Machine-learning estimates, not calculations

Within surrogate HSE06, a pair made of In replacing Zr and Ta replacing Si in zircon (ZrSiO₄) is found to have a pair binding energy for In_Zr⁰ + Ta_Si⁺¹ → (In_Zr–Ta_Si)⁺¹ (positive means attraction) of 0.21 eV.